Surrogate-model predictions

ML-r2SCAN+rVV10 gives a Pd3S(001)/LiCl(100) junction (remark: this method failed a lab check: work of separation) a work per unit area to separate the interface into two free surfaces of 0.65 J m-2.
ML-r2SCAN+rVV10 gives R-3m RbSmS2(10-14) on F-43m AlSb(110) a work per unit area to separate the interface into two free surfaces of 0.54 J m-2.